Machine-learning estimates, not calculations

- NiSi2(111) [Fm-3m] grown on ZrSi2(001) [Cmcm]: ML-estimated r2SCAN+rVV10 work of separation 2.2 J/m²
- LaCuO3(01-12) [R-3c] grown on YB2(11-20) [P6/mmm]: ML-estimated r2SCAN+rVV10 work of separation 5.82 J/m²
- CdZnTe2(112) [P-4m2] [zincblende (110)] grown on RbErS2(10-14) [R-3m]: ML-estimated r2SCAN+rVV10 work of separation 0.4 J/m²
- MgCl2(0001) [P-3m1] grown on ZrO2(001) [P42/nmc]: ML-estimated r2SCAN+rVV10 work of separation 0.25 J/m²
- TaSe3(001) [P21/m] grown on ScPt(110) [Pm-3m]: ML-estimated r2SCAN+rVV10 work of separation 1.6 J/m²
- Ru(0001) [P63/mmc] grown on BaTiF6(11-20) [R-3m]: ML-estimated r2SCAN+rVV10 (remark: this method failed a lab check: work of separation) work of separation 0.53 J/m²
- Sr(10-11) [P63/mmc] grown on Fe3Si(110) [Fm-3m]: ML-estimated r2SCAN+rVV10 work of separation 1.79 J/m²
- AuZn(111) [Pm-3m] grown on Sb(0001) [R-3m]: ML-estimated r2SCAN+rVV10 work of separation 1.07 J/m²
- YSi2(10-10) [P6/mmm] grown on Ti(10-11) [P63/mmc]: ML-estimated r2SCAN+rVV10 work of separation 3.98 J/m²
- NiSi3P4(100) [I-42m] grown on RbI(100) [Fm-3m]: ML-estimated r2SCAN+rVV10 work of separation 0.26 J/m²
- Pm-3m ScAl3(110) on I4/mmm In(001): ML-estimated r2SCAN+rVV10 work of separation 1.85 J/m²
- Pnma TcP3(100) on Fm-3m ScN(100): ML-estimated r2SCAN+rVV10 work of separation 1 J/m²
- SrSn(001) [Cmcm] grown on RuO2(100) [P42/mnm]: ML-estimated r2SCAN+rVV10 work of separation 2.15 J/m²
- Fm-3m Pd(111) on P4/mmm K2PtCl4(001): ML-estimated r2SCAN+rVV10 (remark: this method failed a lab check: work of separation) work of separation 0.28 J/m²
- HoTl(110) [Pm-3m] grown on Nb2C(100) [Pnma]: ML-estimated r2SCAN+rVV10 work of separation 3.11 J/m²
- LaRh2(111) [Fd-3m] grown on Co2AlSi2(11-20) [P-3m1]: ML-estimated r2SCAN+rVV10 work of separation 2.75 J/m²